Machine-learning estimates, not calculations

P63/mmc Ta4AlC3(0001) on Pm-3m SmRh(100) by surrogate r²SCAN+rVV10 -> ideal work of separation 4.62 J/m^2
TiN (001) on top of tetragonal zirconia-structured HfO2 (001) by surrogate r²SCAN+rVV10 (remark: this method failed a lab check: a work of adhesion's change between two substrates) -> ideal work of separation 1.02 J/m^2
Ti2AlN (0001) on a Mo2GaC (0001) substrate by surrogate r²SCAN+rVV10 -> ideal work of separation 6.16 J/m^2
rhombohedral Al2O3 (0001) on a Mg3Sb2 (0001) substrate by surrogate r²SCAN+rVV10 -> ideal work of separation 2.5 J/m^2
I4/mmm In(101) on I4/mmm Th2N2Te(103) by surrogate r²SCAN+rVV10 (remark: this method failed a lab check: work of separation) -> ideal work of separation 0.8 J/m^2
Mo (100) on a trigonal La2O3 (01-11) substrate by surrogate r²SCAN+rVV10 (remark: this method failed a lab check: work of separation) -> ideal work of separation 1.71 J/m^2
SrSn (010) on a HfTe3 (001) substrate by surrogate r²SCAN+rVV10 -> ideal work of separation 0.97 J/m^2
Nb (100) on a Ba2Nb5O9 (001) substrate by surrogate r²SCAN+rVV10 -> ideal work of separation 2.43 J/m^2
WSi2 (110) on a MgTiO3 (0001) substrate by surrogate r²SCAN+rVV10 (remark: this method failed a lab check: work of separation) -> ideal work of separation 0.94 J/m^2
SrPd2 (111) on a hexagonal MoS2 (0001) substrate by surrogate r²SCAN+rVV10 (remark: this method failed a lab check: work of separation) -> ideal work of separation 1.24 J/m^2
TiSi (210) on an Er2O2Se (0001) substrate by surrogate r²SCAN+rVV10 (remark: this method failed a lab check: work of separation) -> ideal work of separation 1.19 J/m^2
CoSi2 (110) on a RbBr (100) substrate by surrogate r²SCAN+rVV10 (remark: this method failed a lab check: work of separation) -> ideal work of separation 0.37 J/m^2
MnPt (110) on a MnBi (10-10) substrate by surrogate r²SCAN+rVV10 -> ideal work of separation 1.96 J/m^2
Pnnm NiSb2(101) on I41md NbP(101) by surrogate r²SCAN+rVV10 -> ideal work of separation 1.79 J/m^2
Ni3C (01-12) on a CaIn2P2 (0001) substrate by surrogate r²SCAN+rVV10 (remark: this method failed a lab check: work of separation) -> ideal work of separation 3.1 J/m^2
MoSe2 (0001) on a CsF (100) substrate by surrogate r²SCAN+rVV10 -> ideal work of separation 0.24 J/m^2
Sr (111) on top of Mo-terminated MoB2 (0001) by surrogate r²SCAN+rVV10 (remark: this method has passed no lab check, and failed one on pairs that react) -> ideal work of separation 2.06 J/m^2
LaPd3 (100) on a WC (11-20) substrate by surrogate r²SCAN+rVV10 -> ideal work of separation 3.61 J/m^2
CoPt (100) on a NiSb (10-11) substrate by surrogate r²SCAN+rVV10 -> ideal work of separation 3.66 J/m^2
Ce(001) on SrMoO4(001) (scheelite structure) by surrogate r²SCAN+rVV10 (remark: this method failed a lab check: a work of adhesion's change between two substrates) -> ideal work of separation 1.39 J/m^2
PdTe (10-10) on a GaAs (110) substrate by surrogate r²SCAN+rVV10 (remark: this method failed a lab check: work of separation) -> ideal work of separation 0.96 J/m^2
NbPd3 (112) on a TiSi2 (010) [Fddd] substrate by surrogate r²SCAN+rVV10 -> ideal work of separation 3.63 J/m^2
ZrSi2 (010) on a Tm (0001) substrate by surrogate r²SCAN+rVV10 -> ideal work of separation 3.75 J/m^2
Pnma PbCl2(100) on Fm-3m MgO(100) by surrogate r²SCAN+rVV10 -> ideal work of separation 0.27 J/m^2
P63/mmc V2AlC(10-10) on Pm-3m TiRu(100) by surrogate r²SCAN+rVV10 -> ideal work of separation 3.01 J/m^2
Au (110) on a ThNi2 (0001) substrate by surrogate r²SCAN+rVV10 -> ideal work of separation 3.12 J/m^2
P6422 TaSi2(10-10) on Fm-3m PbF2(110) by surrogate r²SCAN+rVV10 (remark: this method failed a lab check: work of separation) -> ideal work of separation 1.3 J/m^2
Pm-3m Pd3Sn(110) on Fm-3m NiSi2(110) by surrogate r²SCAN+rVV10 -> ideal work of separation 3.44 J/m^2
Zr5Si3 (0001) on a FePt (001) substrate by surrogate r²SCAN+rVV10 -> ideal work of separation 4.41 J/m^2
hexagonal La (0001) on a SnS2 (0001) substrate by surrogate r²SCAN+rVV10 (remark: this method failed a lab check: work of separation) -> ideal work of separation 2.98 J/m^2
hexagonal Co (10-10) on a SrZn2P2 (0001) substrate by surrogate r²SCAN+rVV10 (remark: this method failed a lab check: work of separation) -> ideal work of separation 2.09 J/m^2
Co (0001) on top of CaSnO3 (001) by surrogate r²SCAN+rVV10 (remark: this method failed a lab check: a work of adhesion's change between two substrates) -> ideal work of separation 2.11 J/m^2